Task: estimate the ML-HSE06 with spin–orbit coupling result for InP/In0.625Al0.375As0.625P0.375 on GaAs(001) (remark: this method failed a lab check).
Answer: barrier height for electrons going from InP to In0.625Al0.375As0.625P0.375 0.27 eV

Q: What does an ML model of a learned potential give for a-Si0.84Y0.1Sc0.06O1.92?
A: The mass density (ρ) is 2.51 g/cm³.

Task: estimate the ML-r²SCAN+U result for CuAs2O6 (P222).
Answer: formation energy -1.24 eV/atom

Q: What does ML-r2SCAN meta-GGA give for a neutral missing Hg atom in SrHg (Cmcm) (under mercury-rich conditions)?
A: The formation energy is 1.17 eV.